Estimated by a model fitted to DFT

## zinc-blende SiGe, P_Ge substitutional defect immediately neighbouring one Na atom in an interstitial position, an ordered alloy
surrogate HSE06 results
remark: shallow levels aren't counted
position of the +2/0 level above the VBM: 0.77 eV